ML estimates (not calculations)

amorphous Fe0.78Si0.11Zr0.11 alloy | ML-r2SCAN meta-GGA (remark: a learned potential made the glass) | formation energy: -0.03 eV/atom